These calculated values have been blurred a little, so none is exact

We ran approximate HSE on Ta on Hf's site next to interstitial O in HfZrO4 [Pc] (an ordered alloy) (remark: the host may rearrange around Ta_Hf–O_i(-4); some electrons of Ta_Hf–O_i(-4) may be the host's own; the host may rearrange around Ta_Hf–O_i(-7); Ta_Hf–O_i(-7) may not be converged; some electrons of Ta_Hf–O_i(-7) may be the host's own) and found that its (4−/7−) charge transition level above the VBM is 5.2 eV.

We ran approximate HSE on the v_O–Al_Si center in zircon (ZrSiO4) and found that its (0/−) charge transition level above the VBM is 4.23 eV.

When the F_O–Ag_Zn center in ZnO (zinc monoxide) is calculated with approximate HSE, the (+/0) charge transition level above the VBM is 0.55 eV.

We ran approximate HSE on Ga on Si's site next to interstitial C in diamond cubic Si [Fd-3m] (remark: the host may rearrange around Ga_Si–C_i(+1)) and found that its (+/0) charge transition level above the VBM is 0.15 eV.

We ran approximate HSE on Ca on Al's site next to Ti on Al's site in α-Al2O3 [R-3c] and found that its (2+/+) charge transition level above the VBM is 0.37 eV.

We ran approximate HSE on C on B's site next to O on N's site in h-BN [P63/mmc] and found that its (2+/+) charge transition level above the VBM is 1.87 eV.

We ran approximate HSE on the Si_C–Mg_Si center in 4H-carborundum [P63mc] and found that its (−/2−) charge transition level above the VBM is 2.44 eV.

When N on O's site next to Si on Hf's site in monoclinic HfO2 [P21/c] is calculated with approximate HSE (remark: some electrons of N_O–Si_Hf(-2) may be the host's own; some electrons of N_O–Si_Hf(-3) may be the host's own), the (2−/3−) charge transition level above the VBM is 5.69 eV.